# Values estimated by a neural network for materials that may not exist (not simulated directly)

ML-r²SCAN run on orthorhombic Sc₂Pd₆Rh intermetallic (Fmmm) finished: smallest principal plasma frequency = 3.75 eV